tetragonal Cu₂CdSnS₄(001)/tetragonal ZnCN₂(100) junction
functional: ML-r2SCAN+rVV10
remark: this method failed a lab check
separation work: 0.5 J m⁻²

Na₂NpGeO₄ in Amm2
functional: ML-r2SCAN+rVV10
electron band mass: 4 m_0

Ti4P3 on InGaP2(001)
functional: ML-r2SCAN
areal energy density of the interface: 0.6 J m⁻²

In0.6875Ga0.3125As/In0.625Ga0.375As0.625Sb0.375 on InP(001)
functional: ML-HSE06 + SOC
remark: this method failed a lab check
band offset VBM(In₀.₆₈₇₅Ga₀.₃₁₂₅As) − VBM(In₀.₆₂₅Ga₀.₃₇₅As₀.₆₂₅Sb₀.₃₇₅): -0.5 eV

Ba₀.₅Sr₀.₅Zr₀.₅Sn₀.₅O₃–Ba₀.₅Pb₀.₅Zr₀.₅Hf₀.₅O₃ heterointerface grown on Ba₀.₅Pb₀.₅Zr₀.₅Hf₀.₅O₃(001)
functional: an ML model of a dielectric-dependent hybrid + SOC
remark: this method failed a lab check
band offset VBM(Ba₀.₅Sr₀.₅Zr₀.₅Sn₀.₅O₃) − VBM(Ba₀.₅Pb₀.₅Zr₀.₅Hf₀.₅O₃): -0.9 eV

HgBrCl in Pnma, (001) face, from the bulk band edges
functional: ML-r2SCAN+rVV10
ionization energy: 7.3 eV

Bi₆CdO₄(PO₄)₄ in P1̄
functional: ML-r2SCAN
bulk modulus K: 68 GPa

Mn₂Co₄Si in R3̄m, (101̄7) face
functional: ML-r2SCAN
work function φ: 4.5 eV

amorphous Sn63Ta22In10Si5 oxide
functional: ML-r2SCAN+rVV10
remark: a learned potential made the glass
mass density ρm: 6.7 g/cm³

GaN(0001̄) with a Ta₂Co overlayer
functional: ML-r2SCAN
areal energy density of the interface: 1.0 J m⁻²

Ga₆S₇ in P2₁/m
functional: ML-r2SCAN
shear modulus: 20 GPa

Ta₁₁NbTc₄N₁₄ in R32
functional: ML-r2SCAN
bulk modulus K: 358 GPa